Read every value below as a machine-learned estimate of what the stated method would give, not as a calculation or measurement. Some random noise has been added.

This section concerns Zr at the Si position neighboring La at the Si position in zinc-blende Si$_{0.5}$Ge$_{0.5}$ (ordered mixed crystal), whose E$_b$ (neutral pair from neutral constituents, energy cost of separating the pair) in ML-estimated HSE06 is 1.8 eV.
ML-estimated HSE06 association energy (positive if bound) for neutral defects for the carbon–selenium complex (C_{As}–Se_{As}) in cubic BAs: 1.9 eV.
[ML-estimated r2SCAN+rVV10] The relaxed interfacial work of separation for the NiAl (110)/Sc-terminated aluminium diboride-type ScB2 (11-21) junction incorporating 10.7 atoms/nm² of chlorine (remark: this method has passed no lab check, and failed one on pairs that react) is 0.56 J m-2.
Checked the ML-estimated HSE06 association energy for neutral pair from neutral constituents (positive means attraction) for interstitial C next to interstitial Sc in C (Fd-3m) and got about 4.59 eV.
The entry for an interface holding 0.62 ML of zirconium between In (101) and TiO2-terminated cubic perovskite-type SrTiO3 (001) (remark: this method failed a lab check: a work of adhesion's change between two substrates) records the ML-estimated r2SCAN+rVV10 work of separation after relaxation as 2.8 J m-2.
This section concerns interstitial gold where Ti2AlN meets Si (001) (remark: an idealized interface), whose segregation energy (minimum dopant energy over interface sites minus its energy within the semiconductor) in ML-estimated r2SCAN is -2.9 eV.
Estimated binding energy of the complex for neutral pair from neutral constituents (energy released on pairing) for the Ca-Ta pair (Ca$_\text{Si}$–Ta$_\text{i}$) in zinc-blende SiGe (ordered mixed crystal) (ML-estimated HSE06): about 2.0 eV.
For a vacancy decorated with one Te and one Ga on adjacent substitutional sites in diamond cubic silicon, ML-estimated HSE06 gives the vacancy-dopant cluster binding energy (amount by which the neutral cluster lies below all its isolated neutral parts) as about 4.37 eV.
Q: What is the ML-estimated HSE06 E_b (positive if bound) for neutral pair from neutral constituents for oxygen-site carbon adjacent to scandium in an interstitial position in ceria (ceric oxide) (Fm-3m)? A: about 2.59 eV.
Applied to Nb replacing Si complexed with vanadium replacing Ge in zinc-blende Si0.5Ge0.5 (F-43m, ordered arrangement of the alloy atoms), ML-estimated HSE06 gives the binding energy of the complex (neutral pair from neutral constituents, positive means attraction) as about 1.2 eV.
The table lists the ML-estimated HSE06 E_b for neutral pair from neutral constituents (positive = bound) for the v_{Cu}-Ag_{i} associate in cuprite cuprous oxide as 3.2 eV.
For one gallium atom in place of a host Si atom at the interface that Si (110) forms with VPt2 (remark: an idealized interface), we find the ML-estimated r2SCAN best-site segregation energy (interface minus semiconductor interior) to be about -1.1 eV.
ML-estimated r2SCAN+rVV10 | the Mg (0001)/Ti-terminated 211 MAX-type Ti2AlN (0001) stack with 3/4 ML of chlorine between the layers (remark: this method has passed no lab check, and failed one on pairs that react) | work of separation (relaxed, with the impurity staying on whichever surface gives the lower energy) | 0.5 J m-2
ML-estimated HSE06 binding energy (positive if they attract) (between neutral defects) for a Nb–La defect pair (Nb(i)–La(Zn)) in zinc monoxide: 0.1 eV.
At the ML-estimated HSE06 level, the binding energy of the complex (neutral defects, positive if bound) for the Bi_Ge–Bi_Ge pair in Ge (germanium) is 0.54 eV.
Note that the ML-estimated HSE06 binding energy (positive if they attract) (between neutral defects) for the Br-Pt pair (BrSi–PtGe) in zinc-blende SiGe (an ordered alloy) is 1.7 eV.
As for a complex of a Sr-on-Y substitution and a vacant Y site in cubic Y2O3 (Ia-3), the complex binding energy for neutral defects (positive means attraction) with ML-estimated HSE06 comes out at -1.62 eV.
Based on ML-estimated HSE06, the binding energy (positive if they attract) (between neutral defects) for Pd on Si's site next to interstitial Ru in zinc-blende SiGe (F-43m, an ordered alloy) is estimated at 1.9 eV.
